Estimates for ideal, clean interfaces

* P21/m Pt6Si5(001) on I4/mcm W5Si3(101): surrogate r²SCAN+rVV10 separation work 3.51 J m-2
* P42/mnm RuO2(110) on Pm-3m TmIn3(100): surrogate r²SCAN+rVV10 separation work 3.5 J m-2
* film of Sc (0001) on Zr-terminated CaZrO3 (010): surrogate r²SCAN+rVV10 (remark: this method failed a lab check: a work of adhesion's change between two substrates) ideal work of separation (W_sep) 2.01 J m-2
* P63/mmc Os (10-10) on Im-3m K (110): surrogate r²SCAN+rVV10 separation work 1.46 J m-2
* Fm-3m InTe(111) on P41212 SiO2(101): surrogate r²SCAN+rVV10 (remark: this method failed a lab check: work of separation) separation work 1.62 J m-2
* I4/mcm W2B (001) on Fm-3m LiF (100): surrogate r²SCAN+rVV10 (remark: this method failed a lab check: work of separation) separation work 0.68 J m-2
* Ti(0001) on Li3PO4(010) (lithiophosphate structure): surrogate r²SCAN+rVV10 (remark: this method failed a lab check: a work of adhesion's change between two substrates) ideal work of separation (W_sep) 0.97 J m-2
* P3121 IrGe4 (10-11) on R-3m CuCrO2 (11-20): surrogate r²SCAN+rVV10 (remark: this method failed a lab check: work of separation) separation work 1.41 J m-2
* R-3 SbI3 (01-12) on Cmm2 V2MoO8 (010): surrogate r²SCAN+rVV10 separation work 0.36 J m-2
* I4/mcm CoSn2 (101) on F-43m ScNiSb (110): surrogate r²SCAN+rVV10 (remark: this method failed a lab check: work of separation) separation work 1.98 J m-2
* Fd-3m ZrW2 (100) on Pmmn RuB2 (110): surrogate r²SCAN+rVV10 separation work 4.82 J m-2
* Cmce CoGe2 (201) on Pnma Pd3B (001): surrogate r²SCAN+rVV10 separation work 2.68 J m-2
* Pm-3m ZrIr3 (100) on P-6m2 WC (10-10): surrogate r²SCAN+rVV10 separation work 6.28 J m-2
* Cmc21 MoP2(111) on P63mc MgTe(10-10): surrogate r²SCAN+rVV10 (remark: this method failed a lab check: work of separation) separation work 0.78 J m-2
* P63/mcm Zr5Si3 (0001) on F-43m AlAs (111)B: surrogate r²SCAN+rVV10 (remark: this method failed a lab check: work of separation) separation work 2.62 J m-2
* P63/mmc Be (10-10) on I4/mcm Co2B (110): surrogate r²SCAN+rVV10 separation work 5.33 J m-2